Nd2AlGe6 (C2/m) was studied in ML-r²SCAN, where its interband ε2 (1.25 eV) equals 32.
Cs$_{3}$Pt$_{12}$Sb (P4/mmm, tetragonal) was studied in ML-r²SCAN, where its interband ε2 (1.25 eV) equals 27.
In$_{2}$RuCoLa$_{6}$ (Fm$\bar{3}$m, cubic) was studied in ML-r²SCAN, where its interband ε2 (1.25 eV) equals 24.
CoY$_{3}$Si$_{7}$ (Cmcm, orthorhombic) was studied in ML-r²SCAN, where its interband ε2 (1.25 eV) equals 32.
Cu$_{5}$AgPd$_{2}$Mg$_{2}$ (P4/mbm, tetragonal) was studied in ML-r²SCAN, where its interband ε2 (1.25 eV) equals 20.
Within ML-r2SCAN+rVV10, Bi$_{2}$GaCa (P4/mmm, tetragonal) is found to have an interband ε2 (1.25 eV) of 38.
Within ML-r²SCAN, Ca18Al10Ga5Cu3 (Immm) is found to have an interband ε2 (1.25 eV) of 29.
Within ML-r²SCAN, Ag$_{2}$ZnCu$_{4}$Y (R$\bar{3}$m, rhombohedral) is found to have an interband ε2 (1.25 eV) of 28.
Within ML-r²SCAN, Pb$_{4}$Pt$_{24}$BiSn$_{2}$In$_{6}$ (P4/mmm, tetragonal) is found to have an interband ε2 (1.25 eV) of 42.
Nb4MoNi3 (P4/mmm) was studied in ML-r²SCAN, where its interband ε2 (1.25 eV) equals 41.
CuTaZn2 (P21/m) was studied in ML-r²SCAN, where its interband ε2 (1.25 eV) equals 29.
Cu$_{9}$Co$_{3}$Ga$_{3}$Ca$_{2}$ (Pm$\bar{3}$n, cubic) was studied in ML-r²SCAN, where its interband ε2 (1.25 eV) equals 30.
Within ML-r²SCAN, Al$_{7}$Zn$_{4}$Ag (P$\bar{3}$m1, trigonal) is found to have an interband ε2 (1.25 eV) of 47.
Rh4Pt5Zn (P4/mmm) was studied in ML-r²SCAN, where its interband ε2 (1.25 eV) equals 46.
Within ML-r²SCAN, MoScSi (Pnma, orthorhombic) is found to have an interband ε2 (1.25 eV) of 25.
Within ML-r²SCAN, Ba$_{7}$PPd$_{2}$Pt$_{4}$ (F$\bar{4}$3m, cubic) is found to have an interband ε2 (1.25 eV) of 9.